Output of a DFT surrogate (not first-principles results).

When EuGd₂O₄Cl (space group P4/mmm) is calculated with ML-r²SCAN (remark: without LO-TO splitting), the highest Γ-point phonon frequency is 547 cm^-1.

We ran ML-r²SCAN on Cs₄BaCaNb₄O₁₄ (space group Pmm2) (remark: without LO-TO splitting) and found that its highest Γ-point phonon frequency is 825 cm^-1.

When YSbSe (space group P4/nmm) is calculated with ML-r²SCAN (remark: without LO-TO splitting), the highest Γ-point phonon frequency is 197 cm^-1.

When GePb₂S₂F₆ (space group P2₁/m) is calculated with ML-r2SCAN+rVV10 (remark: without LO-TO splitting), the highest Γ-point phonon frequency is 638 cm^-1.

When double perovskite La₂MgIrO₆ is calculated with ML-r²SCAN (remark: without LO-TO splitting), the highest Γ-point phonon frequency is 680 cm^-1.

We ran ML-r²SCAN on SrLaAlTiO₆ (space group P4mm) (remark: without LO-TO splitting) and found that its highest Γ-point phonon frequency is 789 cm^-1.

When Sr₄Ta₂O₉ (space group P3̄c1) is calculated with ML-r²SCAN (remark: without LO-TO splitting), the highest Γ-point phonon frequency is 766 cm^-1.

We ran ML-r²SCAN on La2GaAlO6 (space group C2/m) (remark: without LO-TO splitting) and found that its highest Γ-point phonon frequency is 747 cm^-1.

When Ca₂AgInS₄ (space group P2/m) is calculated with ML-r2SCAN+rVV10 (remark: without LO-TO splitting), the highest Γ-point phonon frequency is 311 cm^-1.

When TlBe2(BO3)F2 (space group R32) is calculated with ML-r²SCAN (remark: without LO-TO splitting), the highest Γ-point phonon frequency is 1285 cm^-1.

We ran ML-r2SCAN+U on Pb₃WO₆ (space group R3̄) (remark: without LO-TO splitting) and found that its highest Γ-point phonon frequency is 800 cm^-1.

We ran ML-r²SCAN on strontium pyrovanadate (Sr₂V₂O₇) (space group R3c) (remark: without LO-TO splitting) and found that its highest Γ-point phonon frequency is 936 cm^-1.

When C₁₆H₃₀N₄O₂S₂ (space group P1) is calculated with ML-r2SCAN+rVV10 (remark: without LO-TO splitting), the highest Γ-point phonon frequency is 3285 cm^-1.

When LaBiIr2O7 (space group Fm-3) is calculated with ML-r²SCAN (remark: without LO-TO splitting), the highest Γ-point phonon frequency is 648 cm^-1.

When RbAgHfS3 (space group P21/m) is calculated with ML-r2SCAN+rVV10 (remark: without LO-TO splitting), the highest Γ-point phonon frequency is 329 cm^-1.

We ran ML-r²SCAN on barium magnesium tungstate (Ba₂MgWO₆) (space group C2/m) (remark: without LO-TO splitting) and found that its highest Γ-point phonon frequency is 824 cm^-1.